Read every value below as a machine-learned estimate of what the stated method would give, not as a calculation or measurement. Some random noise has been added.

In the ML-estimated HSE06 description of the Sr-on-Si substitution with a vacancy left by a missing N atom as its nearest neighbour in Si3N4 (P63/m), the binding energy (neutral pair relative to its separate neutral parts, positive if bound) is about 7.03 eV.
The ML-estimated r2SCAN number for the segregation energy (energy change on moving the dopant from inside the semiconductor to its most stable interface site) of a single vanadium interstitial at the interface that Si(001) forms with amorphous Al2Hf2O7 (remark: an idealized interface; a learned potential made the glass) is -0.6 eV.
Note on the 1NN complex of interstitial Li with the Mn_i defect in Sc2O3 (Ia-3): binding energy (cost of moving the two defects far apart, all species neutral) with ML-estimated HSE06 is 0.4 eV.
Result for Os(0001) on Pt-ended PtCoO2(0001) (delafossite structure) with 8.3 atoms of F per square nanometre where the two meet (remark: this method has passed no lab check, and failed one on pairs that react), ML-estimated r2SCAN+rVV10 level, interfacial work of separation (both surfaces relaxed, impurity retained by the one that binds it more strongly): 2.30 J/m2.
The ML-estimated HSE06 data give the trap binding energy (last interstitial only, all species neutral, positive if trapped) for the defect in silicon made by adding interstitial Zn to a monovacancy with two Se substituted in its first shell as 3.6 eV.
